Estimates for ideal, clean interfaces

estimated r²SCAN+rVV10 run on P63/mmc V2GaC(10-10) on Fm-3m HoTe(100) finished: work of separation = 1.25 J/m²
estimated r²SCAN+rVV10 run on R-3m PdCoO2(0001) on Fm-3m Rb2O(100) (remark: this method failed a lab check: work of separation) finished: work of separation = 1.54 J/m²
estimated r²SCAN+rVV10 run on Fd-3m CoAl2O4(110) on F-43m BeTe(110) finished: work of separation = 1.62 J/m²
estimated r²SCAN+rVV10 run on Pm-3m CoGa(111) on Fd-3m LaRu2(111) finished: work of separation = 3.18 J/m²
estimated r²SCAN+rVV10 run on P4/mmm TiAl(110) on top of Cmcm LaRh(001) finished: work of separation = 2.66 J/m²
estimated r²SCAN+rVV10 run on Pnnm CrB4(100) on top of P6_3/mcm Zr5Al3C(10-10) finished: work of separation = 4.66 J/m²
estimated r²SCAN+rVV10 run on C2/m CoGe(100) on top of Pm-3m LaPd3(100) finished: work of separation = 3.31 J/m²
estimated r²SCAN+rVV10 run on P6_3/m Nb3S4(10-10) on top of Fm-3m Co2MnGa(110) finished: work of separation = 1.96 J/m²
estimated r²SCAN+rVV10 run on Fm-3m Pt(111) on top of P4_132 Nb3Al2C(100) finished: work of separation = 4.91 J/m²
estimated r²SCAN+rVV10 run on P-6m2 NbN(10-10) on top of P-3m1 BaMg2P2(10-11) (remark: this method failed a lab check: work of separation) finished: work of separation = 0.84 J/m²
estimated r²SCAN+rVV10 run on Pm-3m RuAl(110) on top of Pnma Co2Si(001) finished: work of separation = 3.94 J/m²
estimated r²SCAN+rVV10 run on P4/nmm ZrS(001) on top of P4_12_12 SiO2(001) (remark: this method failed a lab check: work of separation) finished: work of separation = 1.41 J/m²
estimated r²SCAN+rVV10 run on P-4m2 HgCdTe2(001) [zincblende (100)] on top of P4_2/m PdS(001) finished: work of separation = 0.74 J/m²
estimated r²SCAN+rVV10 run on I4/mcm TiSb2(110) on P42/mnm MoO2(101) finished: work of separation = 2.07 J/m²
estimated r²SCAN+rVV10 run on Fm-3m Pb(100) on top of Pm-3m BaSnO3(110) (remark: this method failed a lab check: work of separation) finished: work of separation = 0.85 J/m²
estimated r²SCAN+rVV10 run on Fm-3m CoSi2(111) on top of I4/mmm WSi2(101) finished: work of separation = 2.75 J/m²
estimated r²SCAN+rVV10 run on R-3m NaYS2(0001) on top of Fddd RuAl2(001) finished: work of separation = 0.47 J/m²
estimated r²SCAN+rVV10 run on Pm-3m NdB6(111) on Pnma SrCaSi(100) (remark: this method failed a lab check: work of separation) finished: work of separation = 0.98 J/m²
estimated r²SCAN+rVV10 run on Fm-3m Ac(100) on top of Im-3m Ir3Ge7(100) finished: work of separation = 2.64 J/m²
estimated r²SCAN+rVV10 run on Cmcm YGe(001) on top of R-3m KNdTe2(0001) (remark: this method failed a lab check: work of separation) finished: work of separation = 0.31 J/m²
estimated r²SCAN+rVV10 run on Pm-3m NdB6(111) on top of R-3m PdCoO2(0001) finished: work of separation = 4.43 J/m²
estimated r²SCAN+rVV10 run on Pm-3m SrTl(100) on I4/mmm Mn2Au(001) finished: work of separation = 2.12 J/m²
estimated r²SCAN+rVV10 run on P4/nmm ZrS(001) on top of Pnma Co2Si(100) finished: work of separation = 2.97 J/m²
estimated r²SCAN+rVV10 run on Pm-3m PdCu3(100) on top of P6_3/mmc Ru(0001) finished: work of separation = 3.96 J/m²